A neutral Ge vacancy in YMgFeCoGe2 (space group Pmma) (Ge-rich) was studied in ML-DFT-r2SCAN, where its formation energy equals 2.58 eV.
A V_Cu^{0} center in triclinic lanthanum copper manganese sulfide La4Cu6MnS10 (space group P-1) (at the Cu-rich extreme) was studied in ML-DFT-r2SCAN, where its formation energy equals 0.30 eV.
Within ML-DFT-r2SCAN, a V_Cr^{0} center in tetragonal chromium arsenide Cr3As2 (space group P4/m) (at the Cr-rich extreme) is found to have a formation energy of 0.56 eV.
A V_S^{0} center in tetragonal barium mercury sulfide Ba9Hg2S9 (space group I4/mmm) (at the S-rich extreme) was studied in ML-r²SCAN+rVV10, where its formation energy equals 4.07 eV.
A neutral Ir vacancy in CaPrGa2Ir8 (space group P-6m2) (Ir-rich) was studied in ML-DFT-r2SCAN, where its formation energy equals 0.71 eV.
A neutral Se vacancy in BaGa2Se4 (space group Cccm) (Se-rich) was studied in ML-DFT-r2SCAN, where its formation energy equals 2.80 eV.
Within ML-DFT-r2SCAN, a V_O^{0} center in triclinic CrPtSbO5 (space group P-1) (at the O-rich extreme) is found to have a formation energy of 2.93 eV.
A V_Au^{0} center in tetragonal yttrium gold rhodium boride Y2AuRh5B2 (space group P4/mbm) (at the Au-rich extreme) was studied in ML-DFT-r2SCAN, where its formation energy equals 1.57 eV.
Within ML-DFT-r2SCAN, a V_La^{0} center in cubic lanthanum silicide LaSi (space group Pm-3m) (at the La-rich extreme) is found to have a formation energy of 2.34 eV.
Within ML-DFT-r2SCAN, a V_N^{0} center in cubic zirconium aluminum nitride Zr3AlN (space group Pm-3m) (at the N-rich extreme) is found to have a formation energy of 3.53 eV.
Within ML-DFT-r2SCAN, a neutral Ni vacancy in CuW2Ni3 (space group P-6m2) (Ni-rich) is found to have a formation energy of 1.96 eV.
Within ML-DFT-r2SCAN, a V_Cs^{0} center in tetragonal cesium strontium fluoride Cs2SrF4 (space group I4/mmm) (at the Cs-rich extreme) is found to have a formation energy of 6.83 eV.
Within ML-DFT-r2SCAN, a V_Zn^{0} center in hexagonal intermetallic YZn2 (space group P6_3/mmc) (at the Zn-rich extreme) is found to have a formation energy of 1.51 eV.
Within ML-DFT-r2SCAN, a V_N^{0} center in tetragonal HfCoBN (space group P4/nmm) (at the N-rich extreme) is found to have a formation energy of 3.18 eV.
Within ML-r²SCAN+U, a neutral O vacancy in AlV2O4 (space group Imma) (O-rich) is found to have a formation energy of 6.23 eV.
A V_O^{0} center in orthorhombic lithium nickel oxide Li2NiO2 (space group Immm) (at the O-rich extreme) was studied in ML-DFT-r2SCAN, where its formation energy equals 4.33 eV.